Approximate values from a learned model (not first-principles results)

Crystal & Symmetry & System & Theory & Remark & Result \\
\hline
Ca$_{3}$Ga$_{2}$O$_{8}$ & No. 12 & (11$\bar{1}$)-oriented surface & ML-r2SCAN+U+rVV10 & - & E$_{surf}$ 0.87 J/m² \\
ZnAs$_{2}$O$_{2}$F$_{8}$ & No. 2 & - & ML-r2SCAN+rVV10 & without LO-TO splitting & highest phonon wavenumber at q = 0 (without LO–TO splitting) 910 cm⁻¹ \\
Na$_{2}$MnZr$_{2}$S$_{6}$ & No. 12 & - & ML-DFT-r2SCAN & - & ΔH$_{f}$ -1.63 eV per atom \\
Lu$_{2}$Au$_{4}$In$_{3}$Bi & No. 115 & - & ML-DFT-r2SCAN & - & estimated E$_{gap}$ 0.00 eV \\
BaW2TeO9 & P21 & C on O's site, in the growth that favours it most & ML-r2SCAN with HSE06 band edges & further charges may be stable & formation energy for E$_{F}$ in the middle of the band gap 4.71 eV \\
Ca$_{2}$Hg$_{3}$CdO$_{6}$ & No. 12 & (001)-oriented surface & ML-DFT-r2SCAN & - & E$_{surf}$ 0.63 J/m² \\
YCu$_{2}$ on GaP(100) & - & - & ML-r2SCAN with HSE06 band edges & this method failed a lab check & Schottky barrier Φ$_{n}$ 0.86 eV \\
SrGe$_{7}$Te$_{8}$ & No. 160 & cobalt interstitial & an ML model of the study of a defect (r2SCAN+rVV10, against HSE06's band edges) & further charges may be stable & ΔE$_{f}$ of the defect at midgap under optimal growth conditions for its formation 1.77 eV \\